Formula; Space group; Functional; Spin-orbit-corrected cohesive energy E_coh [eV atom⁻¹]
Sr9InSi2Sn2Au4; R3m; ML-r²SCAN; 3.37
BaPtMg2; Pbam; ML-r²SCAN; 3.25
PrNi4Cu; F-43m; ML-r²SCAN; 4.45
Fr2ScBr5; P4/mmm; ML-r2SCAN+rVV10; 3.52